Surrogate-model predictions

| Crystal | Symmetry | Case | Functional | Remark | Result |
|---|---|---|---|---|---|
| wurtzite beryllium oxide | P6₃mc | nearest-neighbor F(O)–Cuᵢ pair | surrogate DFT-HSE06 | - | complex binding energy (F(O)′ + Cuᵢ′′ → (F(O)–Cuᵢ)′′′, energy released on pairing) 1.93 eV |
| AlN (aluminum nitride) | - | nearest-neighbor La(Al)–P(N) pair | ML-predicted DFT-HSE06 | - | complex binding energy (La(Al)• + P(N)••• → (La(Al)–P(N))••••, energy released on pairing) 1.39 eV |
| low quartz (silica) | - | nearest-neighbor C(O)–Liᵢ pair | estimated DFT-HSE06 | shallow levels aren't counted | donor ionization energy (+/0) 4.5 eV |
| HfZrO4 | Pc | Cu migration by the interstitial mechanism, ordered ferroelectric, charge +1 | ML-DFT-r2SCAN | - | migration barrier 1.19 eV |
| m-zirconia | - | nearest-neighbor In(Zr)–Mnᵢ pair | estimated DFT-HSE06 | - | complex binding energy (In(Zr)′ + Mnᵢ••• → (In(Zr)–Mnᵢ)••, energy released on pairing) 1.05 eV |
| monoclinic hafnium oxide | - | nearest-neighbor Hᵢ–Niᵢ pair | estimated DFT-HSE06 | - | complex binding energy (EF = Ev + Eg/2, energy released on pairing) -0.12 eV |
| C | Fd-3m | As on C's site next to interstitial N | estimated DFT-HSE06 | - | complex binding energy (neutral defects, energy released on pairing) 3.31 eV |
| ZnTe (zinc telluride) | - | nearest-neighbor V(Te)–Naᵢ pair | ML-estimated DFT-HSE06 | - | complex binding energy (neutral defects, energy released on pairing) 0.47 eV |
| cubic scandium oxide | Ia3̄ | nearest-neighbor La(Sc)–Coᵢ pair | surrogate DFT-HSE06 | - | complex binding energy (La(Sc)× + Coᵢ••• → (La(Sc)–Coᵢ)•••, energy released on pairing) 0.19 eV |
| tetragonal strontium titanate | - | migration of the Zn interstitial, neutral charge state | ML-DFT-r2SCAN | - | migration barrier 1.16 eV |
| InP (indium phosphide) | - | nearest-neighbor C(P)–Na(In) pair | ML-estimated DFT-HSE06 | shallow levels aren't counted | (3+/+) level relative to the valence band maximum 0.02 eV |
| GaP (gallium phosphide) | - | migration of the Si interstitial, 4+ charge state | ML-DFT-r2SCAN | - | migration barrier 2.17 eV |
| ZnO (zinc oxide) | - | nearest-neighbor Cᵢ–Fᵢ pair | estimated DFT-HSE06 | shallow levels aren't counted | donor ionization energy (+/0) 0.71 eV |
| GaN (gallium nitride) | - | nearest-neighbor Li(Ga)–Mnᵢ pair | ML-DFT-HSE06 | shallow levels aren't counted | (0/-) level's depth below the conduction band minimum 0.43 eV |
| beta-gallium oxide | C2/m | nearest-neighbor Mo(Ga)–S(O) pair | ML-DFT-HSE06 | shallow levels aren't counted | (3+/2+) level relative to the valence band maximum 1.38 eV |
| 4H-silicon carbide | - | nearest-neighbor As(Si)–Sn(C) pair | ML-predicted DFT-HSE06 | - | complex binding energy (As(Si)• + Sn(C)• → (As(Si)–Sn(C))••, energy released on pairing) -0.27 eV |
| GaAs (gallium arsenide) | - | nearest-neighbor As(Ga)–Kᵢ pair | ML-DFT-HSE06 | shallow levels aren't counted | (3+/2+) level relative to the valence band maximum 0.08 eV |
| cuprite cuprous oxide | - | migration of the Mo interstitial, 4+ charge state | estimated DFT-r2SCAN | - | migration barrier 1.07 eV |
| α-alumina | R3̄c | nearest-neighbor Sn(Al)–Sn(Al) pair | estimated DFT-HSE06 | - | complex binding energy (Sn(Al)′ + Sn(Al)• → (Sn(Al)–Sn(Al))×, energy released on pairing) 0.96 eV |
| InGaZnO₄ (IGZO) | P2/m | nearest-neighbor Al(Ga)–Be(Zn) pair, chemically ordered alloy | ML-estimated DFT-HSE06 | - | complex binding energy (Al(Ga)× + Be(Zn)× → (Al(Ga)–Be(Zn))×, energy released on pairing) -0.01 eV |
| AlAs (aluminum arsenide) | - | nearest-neighbor F(As)–V(As) pair | surrogate DFT-HSE06 | shallow levels aren't counted | (+/0) level relative to the valence band maximum 1.29 eV |
| cubic zinc sulfide | - | nearest-neighbor C(Zn)–Cl(S) pair | ML-DFT-HSE06 | shallow levels aren't counted | (3+/+) level relative to the valence band maximum 0.88 eV |
| ceria (CeO₂) | Fm3̄m | nearest-neighbor Hᵢ–Nᵢ pair | ML-predicted DFT-HSE06 | shallow levels aren't counted | (2+/0) level relative to the valence band maximum 1.91 eV |
| hexagonal boron nitride | - | migration of the Ba interstitial, 2+ charge state | surrogate DFT-HSE06 | - | migration barrier 0.6 eV |
| ordered zinc blende InGaAs₂ | - | migration of the Li interstitial, 1+ charge state | ML-predicted DFT-r2SCAN | - | migration barrier 0.48 eV |
| α-quartz germanium dioxide | - | migration of the H interstitial, 1- charge state | ML-predicted DFT-r2SCAN | - | migration barrier 0.59 eV |
| 2H-tungsten diselenide | - | nearest-neighbor Mg(W)–O(Se) pair | estimated DFT-HSE06 | shallow levels aren't counted | (2-/3-) level relative to the valence band maximum 1.18 eV |
| sinoite (disilicon dinitride oxide) | - | nearest-neighbor C(O)–Mg(Si) pair | surrogate DFT-HSE06 | - | complex binding energy (n-type limit, EF = Ec, energy released on pairing) -2.81 eV |
| zircon-type ZrSiO₄ | - | migration of the S interstitial, neutral charge state | ML-predicted DFT-HSE06 | - | migration barrier 0.44 eV |
| beta-Si3N4 | P63/m | Ge on Si's site next to In on Si's site | ML-DFT-HSE06 | - | complex binding energy (Ge(Si)× + In(Si)× → (Ge(Si)–In(Si))×, energy released on pairing) -0.02 eV |
| Si (silicon) | - | migration of the Zr interstitial, neutral charge state | surrogate DFT-r2SCAN | - | migration barrier 2.22 eV |
| WC-type tantalum nitride | - | V(N)-mediated Cr(N) diffusion | ML-DFT-r2SCAN | - | migration barrier 4.7 eV |